Ca3TaTiIn12Rh3 in Pmma, Ca migration by the vacancy mechanism, path: the easiest / ML-r2SCAN on a learned potential's paths / diffusion energy barrier: 1.75 eV
Pb3V2O8 in Cmce / ML-r2SCAN+U / bulk modulus: 58 GPa
β-Ga₂O₃/β-Al₁.₂₅In₀.₅Ga₀.₂₅O₃ interface, coherently strained to (010)-oriented β-In₀.₂₅Ga₁.₇₅O₃ / an ML model of a dielectric-dependent hybrid with spin–orbit coupling (remark: this method failed a lab check) / conduction-band edge of β-Al₁.₂₅In₀.₅Ga₀.₂₅O₃ above that of β-Ga₂O₃: 0.47 eV
CaAl2Si2O8 in P-1, N on O's site / ML-r2SCAN with HSE06 band edges (remark: further charges may be stable) / acceptor ionization energy (−1/0): 3.28 eV
LaAl₃C₃ in P6₃/mmc, hexagonal / ML-r²SCAN / optical dielectric constant: 11.8
BiV3O6 in P21/c / ML-r2SCAN+U / effective mass (holes): 5.1 m_0
Mg3MoN4 in P-6m2 / ML-r²SCAN / me*: 0.64 m_0
Rb₈Be₇Tl₈CuCl₃₂ in P2₁/c, monoclinic / ML-r2SCAN+rVV10 / me*: 22.2 m_0
amorphous Fe–Co–Si (55 at.% Fe, 26 at.% Co and 19 at.% Si) / ML-r²SCAN (remark: a learned potential made the glass) / density: 7.36 g/cm^3
a-Nb₂O₅ in contact with MoSe₂ monolayer / ML-r2SCAN with hybrid band edges (remark: a learned potential made the glass; this method failed a lab check) / conduction-band edge of Nb₂O₅ above that of MoSe₂: -0.14 eV
Mg₅Ga₂ on top of GaAs(001) / ML-r2SCAN with HSE06 band edges (remark: this method failed a lab check) / n-type SBH: 0.51 eV
SnC in F-43m, P on C's site / ML-r2SCAN with HSE06 band edges (remark: further charges may be stable) / ε(0/+1) − Ev: 1.07 eV